Estimated by a model fitted to DFT

Formula, Space group, Case, Method, Remark, Result
θ-Al₂O₃, C2/m, potassium–bromine complex (Kᵢ–Br_{O}), surrogate HSE06, -, "pair binding energy for n-type limit, E_F = E_c (energy released on pairing) 0.91 eV"
2H-WSe₂, -, silicon–nitrogen complex (Si_{W}–N_{Se}), ML-predicted HSE06, -, pair binding energy for N_{Se}[1-] + Si_{W}[0] → (N_{Se}-Si_{W})[1-] (energy released on pairing) 0.06 eV
cubic BAs, F4̄3m, vacancy–magnesium complex (Vac_{B}–Mg_{B}), ML-estimated HSE06, shallow levels aren't counted, transition level ε(3-/2-) measured from the VBM 1.65 eV
ZnTe, F-43m, "Ag migration by the vacancy mechanism, zinc-blende, on Zn's site, paired with a vacancy of Zn, charge -3", ML-r2SCAN, -, migration barrier 1.27 eV
wurtzite GaN, -, silicon–sodium complex (Si_{N}–Na_{Ga}), ML-HSE06, -, pair binding energy for Na_{Ga}[2-] + Si_{N}[0] → (Na_{Ga}-Si_{N})[2-] (energy released on pairing) 0.44 eV
zinc-blende Si₀.₅Ge₀.₅, F4̄3m, "iron–potassium complex (Feᵢ–K_{Si}), ordered mixed crystal", ML-estimated HSE06, -, pair binding energy for K_{Si}[0] + Feᵢ[1+] → (K_{Si}-Feᵢ)[1+] (energy released on pairing) 0.69 eV
InP, F-43m, "Mo migration by the interstitial mechanism, zinc-blende, charge +3", ML-predicted r2SCAN, -, migration barrier 1.62 eV
alpha-quartz SiO₂, -, lithium–scandium complex (Liᵢ–Sc_{Si}), ML-HSE06, shallow levels aren't counted, transition level ε(2-/0) measured down from the CBM 0.33 eV
α-SnO, -, tantalum–niobium complex (Ta_{Sn}–Nb_{Sn}), surrogate HSE06, -, pair binding energy for Nb_{Sn}[1+] + Ta_{Sn}[1+] → (Nb_{Sn}-Ta_{Sn})[2+] (energy released on pairing) -0.21 eV
cubic Sc₂O₃, Ia3̄, hydrogen–yttrium complex (Hᵢ–Y_{Sc}), ML-predicted HSE06, -, "pair binding energy for n-type limit, E_F = E_c (energy released on pairing) 0.19 eV"
diamond-cubic Ge, Fd-3m, B on Ge's site next to interstitial C, ML-estimated HSE06, -, pair binding energy for B_{Ge}[1-] + Cᵢ[0] → (B_{Ge}-Cᵢ)[1-] (energy released on pairing) 0.95 eV
2H-MoS2, P63/mmc, Ca on Mo's site next to interstitial Co, ML-estimated HSE06, -, pair binding energy for Ca_{Mo}[2-] + Coᵢ[1+] → (Ca_{Mo}-Coᵢ)[1-] (energy released on pairing) 1.12 eV
HfSiO₄, I4₁/amd, potassium–phosphorus complex (Kᵢ–P_{Si}), ML-estimated HSE06, shallow levels aren't counted, transition level ε(4-/2-) measured from the VBM 6.38 eV
3C-SiC, -, "interstitial molybdenum (Moᵢ) diffusion, charge state +3", ML-estimated r2SCAN, -, migration barrier 2.58 eV
ZnGaInO₄, P2/m, "oxygen–scandium complex (Oᵢ–Sc_{Ga}), ordered mixed crystal", ML-predicted HSE06, shallow levels aren't counted, transition level ε(2-/0) measured from the VBM 2.65 eV
A-La₂O₃, -, hydrogen–calcium complex (Hᵢ–Ca_{La}), estimated HSE06, -, pair binding energy for neutral pair from neutral constituents (energy released on pairing) 4.72 eV
NiSi2, Fm-3m, "Y migration by the vacancy mechanism, fluorite-type, on Si's site, paired with a vacancy of Si", estimated r2SCAN, -, migration barrier 2 eV
zinc-blende GaAs, -, rhenium–hafnium complex (Re_{Ga}–Hf_{Ga}), estimated HSE06, shallow levels aren't counted, transition level ε(1+/2+) measured down from the CBM 1.01 eV
zinc-blende GaSb, -, "interstitial palladium (Pdᵢ) diffusion, charge state +2", surrogate r2SCAN, -, migration barrier 0.48 eV
wurtzite AlN, -, tellurium–arsenic complex (Te_{N}–As_{N}), estimated HSE06, -, pair binding energy for As_{N}[0] + Te_{N}[1-] → (As_{N}-Te_{N})[1-] (energy released on pairing) 0.44 eV
cubic CeO₂, -, cobalt–silicon complex (Coᵢ–Si_{O}), ML-HSE06, -, pair binding energy for Si_{O}[0] + Coᵢ[1+] → (Si_{O}-Coᵢ)[1+] (energy released on pairing) 1.19 eV
wurtzite ZnO, P63mc, Al on Zn's site next to C on O's site, ML-predicted HSE06, -, pair binding energy for Al_{Zn}[1+] + C_{O}[4+] → (Al_{Zn}-C_{O})[5+] (energy released on pairing) -1.78 eV
periclase (MgO), -, cadmium–boron complex (Cd_{Mg}–B_{Mg}), surrogate HSE06, -, pair binding energy for B_{Mg}[1-] + Cd_{Mg}[0] → (B_{Mg}-Cd_{Mg})[1-] (energy released on pairing) 1.08 eV
diamond cubic Si, Fd3̄m, copper–gold complex (Cuᵢ–Au_{Si}), surrogate HSE06, -, pair binding energy for Au_{Si}[1-] + Cuᵢ[1+] → (Au_{Si}-Cuᵢ)[0] (energy released on pairing) 0.87 eV
β-Si₃N₄, -, yttrium–aluminum complex (Y_{Si}–Al_{Si}), ML-predicted HSE06, -, pair binding energy for Al_{Si}[1-] + Y_{Si}[0] → (Al_{Si}-Y_{Si})[1-] (energy released on pairing) 0.25 eV
diamond (C), -, cobalt–vacancy complex (Coᵢ–Vac_{C}), ML-estimated HSE06, -, pair binding energy for Vac_{C}[0] + Coᵢ[1+] → (Vac_{C}-Coᵢ)[1+] (energy released on pairing) 3.79 eV
polar orthorhombic HfO₂, Pca2₁, sodium–vacancy complex (Naᵢ–Vac_{O}), ML-estimated HSE06, -, pair binding energy for Vac_{O}[0] + Naᵢ[1+] → (Vac_{O}-Naᵢ)[1+] (energy released on pairing) 0.57 eV
rhombohedral YOF, -, "interstitial vanadium diffusion, charge state 0", ML-r2SCAN, -, migration barrier 1.49 eV
zinc-blende ZnS, F4̄3m, cobalt–aluminum complex (Coᵢ–Al_{Zn}), estimated HSE06, -, pair binding energy for Al_{Zn}[1+] + Coᵢ[0] → (Al_{Zn}-Coᵢ)[1+] (energy released on pairing) 0.12 eV
rhombohedral AlLaO₃, R3̄c, iron–antimony complex (Feᵢ–Sb_{Al}), ML-HSE06, -, pair binding energy for Sb_{Al}[0] + Feᵢ[0] + e⁻ → (Sb_{Al}-Feᵢ)[1-] (energy released on pairing) 0.44 eV
garnet Al₅Y₃O₁₂, -, "interstitial germanium (Geᵢ) diffusion, charge state +2", estimated HSE06, -, migration barrier 1.01 eV
zinc-blende ZnSe, -, "Vac_{Se}-mediated Br_{Se} diffusion, charge state +1", estimated r2SCAN, -, migration barrier 2.2 eV